| crystal | symmetry | method | remark | estimated band gap [eV] |
|---|---|---|---|---|
| Cd$_{31}$Bi$_6$ | P$\bar{1}$, no. 2 | ML-r2SCAN | - | 0.0 |
| SnCu$_9$Zn$_3$Hf$_2$Ge$_2$ | P2$_1$, no. 4 | ML-PBEsol | - | 0.0 |
| Sn$_2$MoNb | I4/mmm, no. 139 | ML-r2SCAN | - | 0.0 |
| CaLa2SO6 | P21/c | ML-r2SCAN | - | 3.7 |
| AgH$_{20}$C$_{36}$N$_{11}$ | Pbca, no. 61 | ML-r2SCAN+rVV10 | - | 1.1 |
| CoAl2Te4 | Pmmn | ML-r2SCAN | - | 0.8 |
| BiYClS$_5$ | P$\bar{1}$, no. 2 | ML-r2SCAN+rVV10 | - | 1.6 |
| AlLaC | C2/m, no. 12 | ML-r2SCAN | - | 0.0 |
| Si$_4$CuRu$_3$ | I4/mmm, no. 139 | ML-r2SCAN | - | 0.0 |
| ReSc$_4$O$_3$ | P3m1, no. 156 | ML-r2SCAN | - | 0.0 |
| Ga$_4$PtTh | Cmcm, no. 63 | ML-r2SCAN | - | 0.0 |
| PbTbCl$_3$ | Immm, no. 71 | ML-r2SCAN | 4f levels left out | 0.4 |